Calculated results with some random noise added

α-Al2O3 (R-3c), nearest-neighbor pair of Ti replacing an Al atom and Ga substituting for Al by approximate HSE06 (remark: some electrons of Ga_Al(-2) may be the host's own) => binding energy (positive if they attract) (Ga_Al(-2) + Ti_Al(-1) → Ga_Al–Ti_Al(-3)) -0.67 eV
4H-SiC, Sc occupying one Si site paired with the O_C substitutional defect at nearest-neighbour distance by approximate HSE06 => +1/0 charge-state transition energy above the VBM 1.97 eV
beta-Ga2O3 (C2/m), first-neighbour pair formed by substitutional In on the Ga site and Be on the Ga sublattice by approximate HSE06 => binding energy for all-neutral constituents 0.03 eV
Hf0.5Zr0.5O2 in hafnia's polar orthorhombic form, with Hf and Zr in alternate (001) planes, Si substituting for Hf with Si occupying one Hf site as its nearest neighbour by approximate HSE06 (remark: some electrons of Si_Hf–Si_Hf(-2) may be the host's own) => binding energy of the pair in charge state -2 1.14 eV